All values below are estimates from a machine-learned model of what the named method would give, not calculations or measurements. Some random noise has been added.

For the best-site segregation energy for the manganese interstitial at the junction of amorphous Mg0.8Al0.2O1.1 and Si(001) (remark: an idealized interface; a learned potential made the glass), the surrogate r²SCAN value is about 0.1 eV.
For the binding energy (positive if they attract) (between neutral defects) for the tantalum–hydrogen complex (Ta_Si–H_Ge) in zinc-blende GeSi (F-43m, No. 216, alloy in an ordered configuration), the surrogate HSE06 value is about 3.3 eV.
In the surrogate r²SCAN description of arsenic on a host lattice site at an interface site in the V3Ge/Si(110) stack (remark: an idealized interface), the interface segregation energy is -0.9 eV.
For the Cr(110)/TiSi-terminated Ti5Si3(10-11) junction incorporating 13.9 atoms of nitrogen per square nanometre (remark: not checked against measurements), the surrogate r²SCAN relaxed separation work is 3.2 J/m^2.
Evaluating the defect binding energy (pair and separate parts all uncharged, positive means bound) for an added niobium atom on top of the layer and the boron-on-W substitution side by side in single-layer WSe2 with surrogate HSE06 gives about 5.1 eV.
The minimum segregation energy (interface minus semiconductor interior, at the most favourable site) that surrogate r²SCAN assigns to an interface between FeGe and Ge(001) containing the silver interstitial (remark: an idealized interface) is -1.70 eV.
Going by surrogate HSE06, the neutral-interstitial binding energy for the complex formed when the gold interstitial joins a monovacancy with four Mg substituted in its first shell in diamond cubic Si (Fd-3m) should be 4.63 eV.
Entry for the interface between Au(001) and VC(001) containing 10.6 atoms/nm² of manganese (remark: this method has passed no lab check, and failed one on pairs that react): surrogate r2SCAN+rVV10 relaxed separation energy per unit area = 3.6 J/m^2.
The surrogate HSE06 binding energy (positive if they attract) (between neutral defects) for the La-Y pair (La_Si–Y_Si) in diamond cubic elemental silicon (No. 227) is 2.47 eV.
If surrogate HSE06 is used for the complex formed by a F atom occupying a N lattice site and a Ta atom occupying a B lattice site in BN (F4̄3m), the resulting binding energy Eb (neutral defects, positive if bound) is 0.8 eV.
Going by surrogate r²SCAN, the segregation energy per dopant atom for an interface between Lu and Si(001) containing antimony on a host lattice site (remark: an idealized interface) should be about -0.46 eV.
Surrogate r²SCAN | WO3(010) coated with Pt(001), with 1/4 ML of oxygen at the boundary (remark: not checked against measurements) | relaxed film-substrate work of separation | 0.1 J/m^2
What does surrogate HSE06 give for the complex binding energy (> 0 is attractive) for neutral defects of the titanium–sulfur complex (Ti_i–S_i) in zinc-blende AlAs (F-43m)? about 1.91 eV.
The surrogate HSE06 functional places the trapping energy (energy released when the neutral cluster binds one more neutral interstitial) for the hafnium interstitial added to a complex of one vacancy and four S on adjoining lattice sites in diamond-cubic Ge (Fd-3m) at 2.92 eV.
With exchange and correlation described by surrogate r²SCAN, the relaxed separation work for Ag(111) in contact with MoB(110) across an interface containing 2.7 chlorine atoms per square nanometre (remark: not checked against measurements) is 0.9 J/m^2.
The value we adopt for the surrogate HSE06 interstitial trapping energy (energy before capture minus energy after, neutral charge states throughout) of the complex formed when an interstitial molybdenum atom joins a vacancy whose nearest neighbours include three Mg in diamond-cubic Ge (Fd-3m) is 2.4 eV.
